crystal, symmetry, functional, 550 nm reflectance [%]
Hf2Ag5SnOsPt, P1, ML-r²SCAN, 51.4
As2 Pd8 Pt1, C2/m, ML-r²SCAN, 58.3
Cr1 Pd2 Ta1 Zn13, C2/m, ML-r²SCAN, 59.3
Sb2 Ti1 Zr1, P6₃mc, ML-r²SCAN, 43.4
BiSn2Se4, R-3m, ML-r2SCAN+rVV10, 50.6
Al2 Ge1 Ni1, Pmmn, ML-r²SCAN, 60.8
Mg4 Ru1 Sc2, C2/m, ML-r²SCAN, 57.7
Co1 La2 Li4 Pd1, Amm2, ML-r²SCAN, 57.2
Ir1 Pd4 Ti5, P4/mmm, ML-r²SCAN, 49.5
Au2 Hf3 In3 Ir6 Mn6, Amm2, ML-r²SCAN, 51.3
As1 Ge1 Pd3, Pmmn, ML-r²SCAN, 58.6
SrPdAuBi2, P21/m, ML-r2SCAN+rVV10, 46.0
Al3 Cu1 Nb12, Pmmm, ML-r²SCAN, 60.4
Fe5 Hf3 Mo2 Zr30, Amm2, ML-r²SCAN, 57.5
Ru1 Ti4 Zn3, P4/mmm, ML-r²SCAN, 55.1
Mg2Zn10PtAu7, P63mc, ML-r²SCAN, 71.7
Ag1 Bi1, P6₃/mmc, ML-r²SCAN, 72.3
ScZrGa2, Amm2, ML-r²SCAN, 43.3
C4 Sc5, P6₃/mcm, ML-r²SCAN, 37.6
La1 Mg2 Ru1 Si1, I4mm, ML-r²SCAN, 54.4
Se1 Zr5, C2/m, ML-r²SCAN, 55.4
Au3 Ca1 Mg16 Sn2 Zn4, Pmc2₁, ML-r²SCAN, 72.8
Ge4 Y2 Zr3, P2₁/c, ML-r²SCAN, 44.9
Co1 Hf1 Si1, P2₁/m, ML-r²SCAN, 50.7